| crystal | symmetry | case | functional | remark | result |
|---|---|---|---|---|---|
| TaNi3Te2Se6 | P-1 | - | ML-hybrid DFT (HSE06) | - | predicted bandgap energy 0.0 eV |
| Tl2CdTe4 | I-4 | - | ML-hybrid DFT (HSE06) | - | predicted bandgap energy 0.8 eV |
| corundum-type Al₂O₃(01−12)–TiN(001) interface | - | - | ML-r²SCAN+rVV10 | this method failed a lab check | work of interfacial separation per unit area 1.1 J/m2 |
| tetragonal Pb₂NbO₄ | I4/mmm, No. 139 | - | ML-DFT (r2SCAN) | - | B0 88 GPa |
| monoclinic CdAl₂GeN₄ | Pc, No. 7 | - | ML-G0W0 with spin-orbit coupling | - | predicted bandgap energy 3.9 eV |
| junction between CaSnO₃ and NaSbO₃, coherently strained to (001)-oriented LaAl₀.₅Lu₀.₅O₃ | - | - | an ML model of a dielectric-dependent hybrid + SOC | this method failed a lab check | band offset CBM(second layer) − CBM(first layer) -1.8 eV |
| junction between Ge and Si₁₋ₓGeₓ (x = 0.28125), coherently strained to (110)-oriented Si | - | - | ML-HSE06 + SOC | this method failed a lab check | band offset VBM(first layer) − VBM(second layer) 0.8 eV |
| hexagonal W₂TeSe₃ | P-6m2, No. 187 | (10-16)-oriented surface | an ML model of the study of adsorption in HSE06 (starting from r²SCAN+rVV10's structures) | - | ΔE_ads(CO) at the HSE06 level -1.2 eV |
| a-Se-S-As-Ge (15 at.% S, 10 at.% As and 6 at.% Ge, balance Se) | - | - | ML-r²SCAN+rVV10 | a learned potential made the glass | elastic modulus 12 GPa |
| hexagonal titanium | P6₃/mmc, No. 194 | dilute Zr dopant | ML-DFT (r2SCAN) | - | solution enthalpy referenced to the pure solute element 0.3 eV |
| tetragonal Sc₂InGa₂ | P4/mbm, No. 127 | (301)-oriented surface | ML-DFT (r2SCAN) | - | γ_surf 1.2 J/m2 |
| MoC(10−11)–Cu(111) interface | - | - | ML-r²SCAN+rVV10 | this method failed a lab check | work of interfacial separation per unit area 3.2 J/m2 |
| Ag(111)/RbI(100) interface | - | - | ML-r²SCAN+rVV10 with HSE06 band edges | this method failed a lab check | electron Schottky barrier 1.8 eV |
| orthorhombic KHoMo₂O₈ | Pbcn, No. 60 | - | ML-DFT (r2SCAN) | without LO-TO splitting | highest phonon wavenumber at q = 0 (without LO–TO splitting) 976 cm-1 |
| tetragonal Y₂V₂Pt₁₅ | I4/mmm, No. 139 | - | ML-DFT (r2SCAN) | - | predicted bandgap energy 0.0 eV |
| orthorhombic CaBi₂S₄ | Cccm, No. 66 | - | ML-hybrid DFT (HSE06) | - | ε∞ 10 |
| Ti-terminated PbTiO₃(100)–Ru(0001) interface | - | - | ML-r²SCAN+rVV10 | this method failed a lab check | work of interfacial separation per unit area 2.0 J/m2 |
| CaBi₂/Si(111) metal-semiconductor junction, with segregated Ba | - | - | ML-r²SCAN with HSE06 band edges | this method failed a lab check | electron Schottky barrier 0.6 eV |
| monoclinic ScSnF₇ | P2₁/c, No. 14 | temp. 300 K | ML-DFT (r2SCAN) | - | monoisotopic lattice thermal conductivity 2.8 W/(m·K) |
| a-Si-Mg-O (cation ratio Si:Mg = 96:4) | - | - | an ML model of a learned potential | - | mass density ρm 2.2 g/cm³ |
| HoGaBr6 | P21/c | (100) surface | ML-r²SCAN+rVV10 | - | γ_surf 0.1 J/m2 |
| R-3m Pt3Te4(0001) on P6/mmm LaCu2(10-10), fit 4 | - | - | ML-r²SCAN+rVV10 | this method failed a lab check | interface separation energy 1.9 J/m2 |
| a-Al₂₉.₂Sc₁₃.₁Y₁.₃O₃₈.₃N₁₈ | - | - | ML-hybrid DFT (HSE06) | a learned potential made the glass | predicted bandgap energy with band tails included 4.0 eV |
| monoclinic Cd₂Ge₂Sb₃P | C2, No. 5 | (101)-oriented surface | ML-DFT (r2SCAN) | - | E_vac − E_VBM 4.9 eV |
| YBS3O12 | C2/c | interstitial H, in the growth that favours it most | ML-r²SCAN with HSE06 band edges | further charges may be stable | midgap formation energy 1.7 eV |
| cubic platinum | Fm-3m, No. 225 | dilute Ag dopant | ML-DFT (r2SCAN) | - | solution enthalpy referenced to the pure solute element 0.1 eV |
| monoclinic Rb₂MgPd₂O₆ | C2/m, No. 12 | interstitial H (Hᵢ), optimal growth conditions for forming the defect | ML-r²SCAN with HSE06 band edges | further charges may be stable | midgap formation energy 1.0 eV |
| film of Ni₃Ge(111) on Bi₂Se₃O₁₀(110) | - | - | ML-r²SCAN+rVV10 | this method failed a lab check | interface separation energy 0.9 J/m2 |
| monoclinic K₂PbBi₂O₆ | C2/m, No. 12 | (10-1)-oriented surface | ML-DFT (r2SCAN) | - | γ_surf 0.4 J/m2 |
| Fr3K3Ti2Cu3Ge12O33 | P-1 | (001) surface, from the bulk band edges | ML-hybrid DFT (HSE06) | - | E_vac − E_VBM 4.6 eV |
| orthorhombic Ba₂SrMg₁₂Au₉ | Amm2, No. 38 | - | ML-DFT (r2SCAN) | - | B0 53 GPa |
| hexagonal Al₆(BO₃)₅F₃ | P6₃/m, No. 176 | Al vacancy diffusion, ion charge: 2, path: the easiest | ML-r²SCAN on a learned potential's paths | - | migration barrier Em 2.2 eV |